Tl2HfSe3 in P21/m, #11, Sn replacing Tl (SnTl) / ML-r2SCAN+rVV10 with HSE06 band edges (remark: further charges may be stable) / transition level above valence band (+1/0) 0.88 eV
ordered Sr0.2Ca0.8O in C2/m, #12, Li replacing Sr (LiSr), in the growth that favours it most / ML-r2SCAN with HSE06 band edges (remark: further charges may be stable) / formation energy with Fermi level in mid gap -0.16 eV
AlN(10-10)/SrSi interface / ML-r2SCAN meta-GGA / interface energy 1.66 J/m²
KSrSn3O8 in P21/m, #11 / ML-r2SCAN0 / static permittivity 9.0
RhRu3 in P63/mmc, #194, (0001) facet / ML-r2SCAN meta-GGA / work function 5.08 eV
InAs0.75Sb0.25/In0.625Ga0.375As interface on a (110) GaAs substrate / ML-HSE06 + SOC (remark: this method failed a lab check) / hole barrier from the first layer into the second 0.51 eV
VN(100)/monolayer h-BN contact / ML-r2SCAN+rVV10 with HSE06 band edges (remark: this method failed a lab check) / electron barrier 2.41 eV
ordered Mg0.5Zn0.5 in P4/mmm, #123 / ML-r2SCAN meta-GGA / energy of formation -0.07 eV per atom
P63/mmc MoTe2(0001) on Pnma Sr2Ge(001) / ML-r2SCAN+rVV10 (remark: this method failed a lab check) / work of separation 0.61 J/m²
BaMg12InGa9Ru in Cmcm, #63 / ML-r2SCAN meta-GGA (remark: without LO-TO splitting) / top optical phonon 311 cm⁻¹
HoScOs in P-62m / ML-r2SCAN meta-GGA / shear modulus 38.9 GPa
Bi4O7 in P-1, #2 / ML-r2SCAN meta-GGA / static permittivity 37.7
Ge in R-3m, #166, dilute Ir solute / ML-r2SCAN+rVV10 / heat of solution from its element 0.55 eV
MoHNO2 in I-4, #82 / ML-HSE06 hybrid DFT / predicted band gap 2.87 eV
YBO3 in Pmn21, (110) surface, from the bulk band edges / ML-r2SCAN meta-GGA / ionization potential 6.42 eV
crystalline Ag3Ni on amorphous Al2O3 with 2 O/nm² between them / ML-r2SCAN meta-GGA (remark: a learned potential made the glass; this method failed a lab check) / effective work function 5.23 eV
GaN(10-10)/V2AlC interface / ML-r2SCAN meta-GGA / interface energy 0.81 J/m²
KHf4N5 in R-3m / ML-DFT (PBEsol) / energy of formation -1.65 eV per atom
Y2Mn2CdS2O4 in P6322, #182 / ML-r2SCAN meta-GGA / mean electron mass 0.48 electron masses
GdSiSbO6 in P-31c, (10-12) surface, from the bulk band edges / ML-r2SCAN meta-GGA / ionization potential 7.81 eV
NiS(11-20) (R3m)/Ca5P3O12F(0001) (P63/m) / ML-r2SCAN+rVV10 (remark: this method failed a lab check) / work of separation 0.47 J/m²
amorphous Hf79Zr21 oxynitride with 51% N / ML-r2SCAN meta-GGA (remark: a learned potential made the glass) / static dielectric constant 26.4
Si(111)/Mo3Ga interface / ML-r2SCAN with HSE06 band edges (remark: this method failed a lab check) / electron barrier 0.45 eV
La2ScGa3O9 in F-43m, interstitial La, in the growth that favours it most / ML-r2SCAN with HSE06 band edges (remark: further charges may be stable) / formation energy with Fermi level in mid gap 5.95 eV